Predictions of a model fitted to DFT for possibly hypothetical materials (not first-principles results)

amorphous As43S57 / ML-r2SCAN+D3 (remark: a learned potential made the glass) / predicted gap without tail states: 2.1 eV